Estimated by a model fitted to DFT

At the ML-estimated hybrid DFT (HSE06) level, a Li_i-Mn_i pair in wurtzite gallium nitride (remark: shallow levels aren't counted) shows a (+3/+2) charge transition level above the VBM of 1.08 eV.

According to ML-hybrid DFT (HSE06), an As_P-Na_In pair in cubic indium phosphide (F-43m) (remark: shallow levels aren't counted) has a (+1/0) charge transition level above the VBM of 0.04 eV.